Properties predicted by machine learning (not first-principles results).

Ca2AlNi2Ge4Rh (I-4m2) by ML-r²SCAN → absorption of a small sphere in water (400 to 700 nm) 17.9 μm²/μm³
orthorhombic ScMn2Fe4Sn6 (No. 65) by ML-r²SCAN → absorption of a small sphere in water (400 to 700 nm) 13.7 μm²/μm³
V4AuAlC2 (P4/nmm) by ML-r²SCAN → absorption of a small sphere in water (400 to 700 nm) 13.9 μm²/μm³
orthorhombic ordered IrIn0.5Ga0.5 (No. 59) by ML-r²SCAN → absorption of a small sphere in water (400 to 700 nm) 18.1 μm²/μm³
orthorhombic Zr3CoGe2 (No. 62) by ML-r²SCAN → absorption of a small sphere in water (400 to 700 nm) 13.8 μm²/μm³
hexagonal Ti3Rh2In3 (No. 189) by ML-r²SCAN → absorption of a small sphere in water (400 to 700 nm) 13.2 μm²/μm³
hexagonal CaYCo8C2 (No. 191) by ML-r²SCAN → absorption of a small sphere in water (400 to 700 nm) 15.2 μm²/μm³
tetragonal ScAgPtRh (No. 123) by ML-r²SCAN → absorption of a small sphere in water (400 to 700 nm) 9.7 μm²/μm³